Estimates from a network trained on simulations (not simulated directly).

With ML-r2SCAN+rVV10 with HSE06 band edges, we obtain for CoGa3(111) [P42/mnm]/MgRh2O4(111) [Fd-3m], coincidence cell 3 (remark: this method failed a lab check) an n-type Schottky barrier height of 1.27 eV.